Estimates, from a fitted model

Table. ML-estimated band-gap energy [electron volts].
Ba2Sb0.9As1.1Se5: 1.37
GaAs0.25Sb0.75: 0.66
CsHg0.16Cd3.84Ga5Te12: 1.63
Sb0.04As1.96S3: 2.46
Na3Ta0.9P0.1O4 [P2/c]: 4.69
LiLaSe2: 2.56
La1.8Pr0.2Ti2O7: 3.63
La0.108Sm0.012Ga0.38In0.5P: 1.45
TlErO2: 2.64
MnAg2(PSe3)2: 1.76
KZn4Ga5Te12: 1.64
BaCe2NiS5: 1.02
KYSe2: 3.27
La2Nb2IO9: 3.73
TmInFe2O6: 1.77
Ge0.79Si0.21Sb: 0.57
Se0.8Ge0.2Te: 0.79
K3La3Al3SbS13: 3.07
Ag2Ge2Hg3S8: 2.03
Cs2GeBr5Cl: 2.51
MgPd3O4: 0.42
Sn0.8Ge0.2S: 1.28
Sr1.3Ba0.7MnGe2O7: 3.21
Na2Cd2S3: 2.68
BrO3: 3.77
Ge0.48Sn0.52S [Pnma]: 1.37
Ga2Ge0.8Si0.2PbSe6: 2.02
Na0.9FeAg0.1W2O8: 2.19
BrCl: 2.50
YSInSe2: 1.95
MnFe1.88Mg0.12O4: 1.63
GaFe2BiO6 [Pnma]: 2.09